Estimates for ideal, clean interfaces

Task: estimate the ML-predicted r2SCAN+rVV10 result for calcite-structured MgCO₃(10−14) covered by Ba(110) (remark: this method failed a lab check: a work of adhesion's change between two substrates).
Answer: work of interfacial separation per unit area 0.69 J/m2

Task: estimate the ML-predicted r2SCAN+rVV10 result for Pm-3m BaNbO3(111) on P4/nmm LaOF(100) (remark: this method failed a lab check: work of separation).
Answer: interface separation energy 1.09 J/m2

Task: estimate the ML-predicted r2SCAN+rVV10 result for wurtzite-structured AlN(10−10) covered by La(001) (remark: this method failed its lab check).
Answer: work of interfacial separation per unit area 2.15 J/m2

Task: estimate the ML-predicted r2SCAN+rVV10 result for orthorhombic PbBr₂(001) on top of TiO₂(101) [P4₂/mnm].
Answer: interface separation energy 0.45 J/m2